Approximate values from a learned model for materials that may not exist

## Na3SrTa4O12 (space group P3m1)
ML-DFT (r2SCAN) results
bulk modulus: 178 GPa

## Ni5Al3 (space group Cmmm)
ML-DFT (r2SCAN) results
bulk modulus: 190 GPa